Rough figures, taken from calculations and perturbed at random

With approximate r2SCAN meta-GGA, we obtain for interstitial Ti diffusion in HfO2 (P21/c) (monoclinic, doubly positive) (remark: If the spin changes on the way, to 2 unpaired electrons, the barrier in r2SCAN could be as low as 2.66 eV; If the spin changes on the way, to 2 unpaired electrons, the barrier in HSE06 could be as low as 2.61 eV) a barrier to migration in the [1 0 1] direction of 2.91 eV.
Calculations on a pair made of an O monovacancy and a B substitutional on Si in quartz (O2Si) (P3221) with approximate HSE06 hybrid DFT yield an acceptor ionization energy (0/-) of 5.13 eV.
With approximate HSE06 hybrid DFT, we obtain for a pair made of O in an interstitial position and a Ti substitutional on Si in 4H-CSi a donor ionization energy (+/0) of 2.59 eV.
With approximate HSE06 hybrid DFT, we obtain for a pair made of H in an interstitial position and Au on a lattice site in diamond cubic Si (Fd-3m) a (-/2-) double acceptor level above the valence band of 1.34 eV.
Calculations on a pair made of a Ga monovacancy and a Te substitutional on As in CuAu-I ordered In0.5Ga0.5As (modeled as an ordered alloy) with approximate HSE06 hybrid DFT (remark: v_Ga can rearrange into a lower defect) yield a binding energy Eb for (Te_{As}–V_{Ga})′ from Te_{As}• + V_{Ga}′′ (positive means attraction) of 0.98 eV.
With approximate HSE06 hybrid DFT, we obtain for a pair made of an O substitutional on N and a C substitutional on N in wurtzite AlN a binding energy Eb for neutral defects (positive means attraction) of 4.35 eV.
With approximate HSE06 hybrid DFT, we obtain for a pair made of a Ta substitutional on Hf and a La substitutional on Hf in ordered Hf0.5Zr0.5O2 (Pc) (modeled as an ordered alloy) (remark: the host may rearrange around La_Hf–Ta_Hf(+2)) a (2+/+) double donor level above the valence band of 0.36 eV.
Calculations on a pair made of a F interstitial and an O substitutional on F in CaF2 (Fm-3m) with approximate HSE06 hybrid DFT (remark: O_F–F_i(+1) has rearranged away from the named sites) yield a (+/0) donor level above the valence band of 1.43 eV.
With approximate HSE06 hybrid DFT, we obtain for interstitial Ar diffusion in GeO2 (P3121) (α-quartz, net charge 0) a barrier to migration in the [0 0 1] direction of 0.15 eV.
Calculations on a pair made of a N monovacancy and a C substitutional on N in hexagonal BN with approximate HSE06 hybrid DFT (remark: C_N–v_N(+2) has rearranged away from the named sites) yield a binding energy Eb for (C_{N}–V_{N})•• from C_{N}• + V_{N}• (positive means attraction) of 0.84 eV.
With approximate HSE06 hybrid DFT, we obtain for a C substitutional on O in m-O2Zr (remark: C_O(+6) may not be converged; the host may rearrange around C_O(+4)) a (6+/4+) transition level above the valence band of 2.58 eV.
With approximate HSE06 hybrid DFT, we obtain for a Ge-vacancy complex in C (Fd-3m) a binding energy Eb for (Ge_{C}–V_{C})′′ from Ge_{C}× + V_{C}′′ (positive means attraction) of 7.85 eV.
Calculations on interstitial S diffusion in BeO (P63mc) (wurtzite, doubly negative) with approximate r2SCAN meta-GGA yield a 3D migration energy barrier Em of 4.02 eV.
With approximate HSE06 hybrid DFT, we obtain for a pair made of a S substitutional on O and a Mg substitutional on Zn in wurtzite OZn (P63mc) a (2+/0) transition level above the valence band of -0.11 eV.
With approximate HSE06 hybrid DFT, we obtain for a pair made of Be in an interstitial position and a Fe substitutional on Ga in wurtzite GaN (P63mc) a (2+/+) double donor level above the valence band of 1.4 eV.
With approximate r2SCAN meta-GGA, we obtain for interstitial Ru diffusion in O4SiZr (I41/amd) (zircon-type, singly positive, unpaired electrons: 1) (remark: If the spin changes on the way, to 3 unpaired electrons, the barrier in r2SCAN could be as low as 1.00 eV; If the spin changes on the way, to 3 unpaired electrons, the barrier in HSE06 could be as low as 1.02 eV) a migration barrier at least along [0 0 1] of 1.7 eV.
Calculations on Mg on Ga's site next to Sn on Ga's site in beta-Ga2O3 (C2/m) with approximate HSE06 hybrid DFT yield a binding energy Eb for neutral defects (positive means attraction) of 3.52 eV.
With approximate HSE06 hybrid DFT, we obtain for a pair made of a La monovacancy and an Al substitutional on La in A-La2O3 (remark: the host may rearrange around Al_La–v_La(-1); Al_La–v_La can rearrange into a lower defect; the host may rearrange around v_La(-1)) a binding energy Eb for (Al_{La}–V_{La})′ from Al_{La}× + V_{La}′ (positive means attraction) of 0.24 eV.
Calculations on interstitial Mg diffusion in Cu2O (Pn-3m) (cuprite, doubly positive) with approximate r2SCAN meta-GGA (remark: The lowest form's or the saddle's largest moves, in the smaller cell and then in HSE06, add up to over 0.8 Å, so HSE06's value is less sure) yield a 3D migration energy barrier Em of 0.04 eV.
Calculations on a pair made of H in an interstitial position and Si on a lattice site in diamond-cubic Ge (Fd-3m) with approximate HSE06 hybrid DFT yield a (+/-) transition level above the valence band of 0.36 eV.
Calculations on a pair made of an O monovacancy and a Ga substitutional on Al in alpha-Al2O3 with approximate HSE06 hybrid DFT yield a binding energy Eb for p-type limit, EF = Ev (positive means attraction) of 0.25 eV.
Calculations on interstitial Mn diffusion in AlAs (F-43m) (zinc-blende, doubly positive, unpaired electrons: 5) with approximate r2SCAN meta-GGA yield a 3D migration energy barrier Em of 1.11 eV.
Calculations on a pair made of a Sr monovacancy and a Na substitutional on Sr in tetragonal O3SrTi (I4/mcm) with approximate HSE06 hybrid DFT (remark: sensitive to the host's soft mode; the perfect host can distort, which the reference lacks; the host may rearrange around Na_Sr–v_Sr(0)) yield a (0/3-) transition level above the valence band of 0.98 eV.
Calculations on interstitial F diffusion in MgO (Fm-3m) (rock-salt, singly positive) with approximate r2SCAN meta-GGA (remark: At the highest saddle the closed shell isn't the lowest electronic state) yield a 3D migration energy barrier Em of 2.64 eV.